Machine-learning estimates

ML-HSE06 gives CsKY2Zn2S3O3 (space group #8) an estimated VBM–CBM gap of 3.83 eV.
ML-HSEsol predicts that BiSmO3 (space group #161) (remark: 4f levels left out) has an estimated VBM–CBM gap of 4.37 eV.